These calculated values have been blurred a little, so none is exact

approximate HSE06 gives B on the Al site beside a B atom occupying an Al site in wurtzite AlN (remark: some electrons of B_Al–B_Al(-2) may be the host's own) a binding energy (positive if they attract) (B_Al(0) + B_Al(0) + 2 e⁻ → B_Al–B_Al(-2)) of 0.98 eV.
approximate HSE06 gives a nearest-neighbor pair of a H_i interstitial and a vacancy on the Al site in zinc-blende AlAs (remark: v_Al–H_i can rearrange into a lower defect) a transition level for +1/0 relative to the VBM of -0.19 eV.
approximate HSE06 predicts that a nearest-neighbor pair of Y at an Al site and a Ti atom occupying an Al site in α-Al2O3 [R-3c] has a transition level above valence band (-1/-2) of 8.05 eV.
approximate HSE06 gives a complex of substitutional boron on the carbon sublattice and a V_C vacancy in 3C-SiC a ε(0/-1) referenced to the valence band edge of 1.3 eV.
approximate HSE06 predicts that diffusing Be interstitials in the +2 charge state in GaN [P63mc] (wurtzite) has a rate-limiting migration barrier (within the (0 0 1) plane) of 0.38 eV.
approximate HSE06 predicts that the V_In-H_i pair in bixbyite In2O3 [Ia-3] has a binding energy (positive if they attract) (v_In(-3) + H_i(+1) → v_In–H_i(-2)) of 2.86 eV.
approximate HSE06 gives the 1NN complex of the As-on-B substitution with Si on the B sublattice in cubic BAs a position of the 0/-1 level above the VBM of 1.13 eV.
approximate HSE06 gives a single O vacancy adjacent to the Mg-on-Zn substitution in InGaZnO4 [P2/m] (an ordered alloy) a transition level below conduction band (+2/0) of 0.69 eV.